These calculated values have been blurred a little, so none is exact

At the approximate DFT-HSE06 level, N_O-La_Hf in monoclinic hafnium oxide (remark: La_Hf–N_O(+1) has rearranged away from the named sites; the host may rearrange around La_Hf–N_O(+1); La_Hf–N_O(0) has rearranged away from the named sites; the host may rearrange around La_Hf–N_O(0)) shows a trap level E_t − E_v (0/1+) of 2 eV.
According to approximate DFT-HSE06, a pair made of a carbon self-interstitial and a vanadium dopant on a silicon site in 4H-silicon carbide (P6_3mc) has a pairing energy (vanadium_Si^{1-} + C_i^{0} → (vanadium_Si-C_i)^{1-}, positive = bound) of 2.3 eV.